orthorhombic CaAlCu₂Si₁₄Ni₁₉ (space group Imm2) by ML-r2SCAN => bulk modulus K 184 GPa
Mn2RuIr6 (space group P-1) by ML-r2SCAN => bulk modulus K 284 GPa
EuTiO3Br (space group C2/m) by ML-r2SCAN => bulk modulus K 76 GPa
NiHf11O24 (space group P-1) by ML-r²SCAN+U => bulk modulus K 208 GPa